A fitted model's guesses for materials that may not exist:

We ran ML-r2SCAN on Sc4Co2Cu4Ge7 in Cmcm and found that its E-modulus is 167 GPa.
When SrCaZnAsN in Pmmm (at 300 K) is calculated with ML-r2SCAN, the κ_lat is 3.8 W/(m·K).
When La3HoTa3BiO15 in P-1 is calculated with ML-HSE06 (remark: 4f levels left out), the predicted Eg (direct) is 4.65 eV.
When Li₂B₂SeS₃ in No. 5 is calculated with ML-r2SCAN with spin–orbit coupling, the magnitude of the valence-band spin splitting is 7.69 meV.
We ran ML-r2SCAN on Ag₃IrI₂F₆ in No. 12 and found that its ρλ product along the best axis is 45.6 ×10⁻¹⁶ Ω m².
When IrF₄ in No. 14 is calculated with ML-r2SCAN+U+rVV10, the predicted slope of the minimum direct gap vs. ln(V/V0) is 0.24 eV.
When Ba₄ZrN₄ in No. 2 (T = 300 K) is calculated with ML-r2SCAN, the Λ_median of heat-carrying phonons is 4.6 nm.
When Hg₃Ta₄O₁₂ in No. 146 is calculated with ML-r2SCAN, the predicted Eg (with SOC) is 1.99 eV.